Rough figures, taken from calculations and perturbed at random.

The approximate r2SCAN functional places the segregation energy at the deepest site for a solid solution of potassium in molybdenum at a temperature of 400 K at -2.52 eV.
The segregation energy at the deepest site obtained with approximate r2SCAN for Fe in W at 600 K is -1.26 eV.
Within approximate r2SCAN, the segregation energy at the deepest site for a solid solution of oxygen in aluminum at a temperature of 850 K comes to about -0.02 eV.
Question: For Tl in Mo at 400 K, what is the segregation energy at the deepest site in approximate r2SCAN? Answer: -1.6 eV.
The approximate r2SCAN prediction for the segregation energy at the deepest site of Ru in Au at 750 K is -0.16 eV.
Going by approximate r2SCAN, the segregation energy at the deepest site for Au in Pt at 500 K should be -0.69 eV.
Entry for a solid solution of rhenium in titanium at a temperature of 750 K: approximate r2SCAN segregation energy at the deepest site = -0.7 eV.
